{"compound": "Al3Pt on an amorphous HfSiO4 substrate", "method": "ML-r²SCAN", "remark": "a learned potential made the glass", "work of adhesion W_ad for rigid separation [J/m2]": 1.3}
{"compound": "crystalline WAlC2 on an amorphous SiO2 substrate", "method": "ML-r²SCAN", "remark": "a learned potential made the glass", "work of adhesion W_ad for rigid separation [J/m2]": 1.0}
{"compound": "NbZr on amorphous Al2O3 with 4.5 O/nm² between them", "method": "ML-r²SCAN", "remark": "a learned potential made the glass", "work of adhesion W_ad for rigid separation [J/m2]": 2.8}
{"compound": "Pb3Ti on amorphous HfSiO4", "method": "ML-r²SCAN", "remark": "a learned potential made the glass", "work of adhesion W_ad for rigid separation [J/m2]": 0.3}
{"compound": "crystalline TaWN2 on an amorphous HfO2 substrate, with 7 O/nm² at the interface", "method": "ML-r²SCAN", "remark": "a learned potential made the glass", "work of adhesion W_ad for rigid separation [J/m2]": 4.3}
{"compound": "PdAl on an amorphous SiO2 substrate", "method": "ML-r²SCAN", "remark": "a learned potential made the glass", "work of adhesion W_ad for rigid separation [J/m2]": 0.5}
{"compound": "CdRh on an amorphous HfO2 substrate, with 2 O/nm² at the interface", "method": "ML-r²SCAN", "remark": "a learned potential made the glass", "work of adhesion W_ad for rigid separation [J/m2]": 2.0}
{"compound": "crystalline W3ZrC4 on an amorphous Al2O3 substrate", "method": "ML-r²SCAN", "remark": "a learned potential made the glass", "work of adhesion W_ad for rigid separation [J/m2]": 1.3}
{"compound": "AlBa on an amorphous HfSiO4 substrate", "method": "ML-r²SCAN", "remark": "a learned potential made the glass", "work of adhesion W_ad for rigid separation [J/m2]": 2.0}
{"compound": "Sn3V on an amorphous Al2O3 substrate, with 4.5 O/nm² at the interface", "method": "ML-r²SCAN", "remark": "a learned potential made the glass", "work of adhesion W_ad for rigid separation [J/m2]": 1.8}
{"compound": "Mg3Au on an amorphous ZrO2 substrate", "method": "ML-r²SCAN", "remark": "a learned potential made the glass", "work of adhesion W_ad for rigid separation [J/m2]": 2.0}
{"compound": "Tc3Lu on an amorphous SiO2 substrate", "method": "ML-r²SCAN", "remark": "a learned potential made the glass", "work of adhesion W_ad for rigid separation [J/m2]": 2.2}
{"compound": "crystalline TiHfN2 on an amorphous ZrO2 substrate", "method": "ML-r²SCAN", "remark": "a learned potential made the glass", "work of adhesion W_ad for rigid separation [J/m2]": 2.6}
{"compound": "crystalline MoNb on an amorphous Al2O3 substrate, with 4.5 O/nm² at the interface", "method": "ML-r²SCAN", "remark": "a learned potential made the glass", "work of adhesion W_ad for rigid separation [J/m2]": 2.0}
{"compound": "crystalline TcC on an amorphous HfO2 substrate, with 4.5 O/nm² at the interface", "method": "ML-r²SCAN", "remark": "a learned potential made the glass", "work of adhesion W_ad for rigid separation [J/m2]": 2.8}
{"compound": "Cu3Ti on amorphous HfO2", "method": "ML-r²SCAN", "remark": "a learned potential made the glass", "work of adhesion W_ad for rigid separation [J/m2]": 2.5}
{"compound": "Cd3Ir on an amorphous HfO2 substrate", "method": "ML-r²SCAN", "remark": "a learned potential made the glass", "work of adhesion W_ad for rigid separation [J/m2]": 0.8}
{"compound": "Mo3Tc on an amorphous HfO2 substrate", "method": "ML-r²SCAN", "remark": "a learned potential made the glass", "work of adhesion W_ad for rigid separation [J/m2]": 2.7}
{"compound": "crystalline HfTa on amorphous ZrO2", "method": "ML-r²SCAN", "remark": "a learned potential made the glass", "work of adhesion W_ad for rigid separation [J/m2]": 4.2}
{"compound": "Ni3Ir on an amorphous ZrO2 substrate", "method": "ML-r²SCAN", "remark": "a learned potential made the glass", "work of adhesion W_ad for rigid separation [J/m2]": 2.1}
{"compound": "Zn3Mo on amorphous ZrO2 with 4.5 O/nm² between them", "method": "ML-r²SCAN", "remark": "a learned potential made the glass", "work of adhesion W_ad for rigid separation [J/m2]": 2.6}
{"compound": "crystalline W3ZrN4 on an amorphous ZrO2 substrate", "method": "ML-r²SCAN", "remark": "a learned potential made the glass", "work of adhesion W_ad for rigid separation [J/m2]": 1.6}
{"compound": "crystalline PtW on an amorphous Al2O3 substrate", "method": "ML-r²SCAN", "remark": "a learned potential made the glass", "work of adhesion W_ad for rigid separation [J/m2]": 2.4}
{"compound": "SnIr on an amorphous Al2O3 substrate", "method": "ML-r²SCAN", "remark": "a learned potential made the glass", "work of adhesion W_ad for rigid separation [J/m2]": 0.5}